Estimated by a model fitted to DFT

Pm-3m Sc3InN(111) on P21/m TaSe3(10-1) was studied in estimated r²SCAN+rVV10, where its work of separation equals 1.83 J/m².

a W (100) (Pm-3n)/CaCN2 (01-12) (R-3m) junction was studied in estimated r²SCAN+rVV10 (remark: this method failed a lab check: work of separation), where its work of separation equals 1.43 J/m².

Within estimated r²SCAN+rVV10, Pm-3m NdB6(111) on P63/mmc Os(0001) is found to have a work of separation of 3.36 J/m².

Within estimated r²SCAN+rVV10, a TbZn (100) (Pm-3m)/Ge (111) (Fd-3m) junction (remark: this method failed a lab check: work of separation) is found to have a work of separation of 2.6 J/m².

Within estimated r²SCAN+rVV10, a Cr3Si (110) (Pm-3n)/Ti2InN (10-10) (P63/mmc) junction is found to have a work of separation of 3.5 J/m².

a Ta2C (01-11) (P-3m1)/MgF2 (100) (P42/mnm) junction was studied in estimated r²SCAN+rVV10 (remark: this method failed a lab check: work of separation), where its work of separation equals 0.66 J/m².

Within estimated r²SCAN+rVV10, a LuMg (110) (Pm-3m)/LiTa3O8 (110) (C2/c) junction (remark: this method failed a lab check: work of separation) is found to have a work of separation of 2.42 J/m².

Within estimated r²SCAN+rVV10, a Co2B (110) (I4/mcm)/Pt2Ge3 (001) (Pnma) junction is found to have a work of separation of 3.89 J/m².

the Rh (001)–MoSi-terminated Mo3Si (001) interface was studied in estimated r²SCAN+rVV10 (remark: this method has passed no lab check, and failed one on pairs that react), where its work of separation equals 5.08 J/m².

Within estimated r²SCAN+rVV10, a PrPt2 (100) (Fd-3m)/Ti3AlC (110) (Pm-3m) junction is found to have a work of separation of 4.03 J/m².

Within estimated r²SCAN+rVV10, an InTe (100) (Fm-3m)/La2O2S (01-11) (P-3m1) junction (remark: this method failed a lab check: work of separation) is found to have a work of separation of 0.5 J/m².

Within estimated r²SCAN+rVV10, Li(110) on Ti-ended Ti3AlC2(0001) (312 MAX structure) (remark: this method has passed no lab check, and failed one on pairs that react) is found to have a work of separation of 1.93 J/m².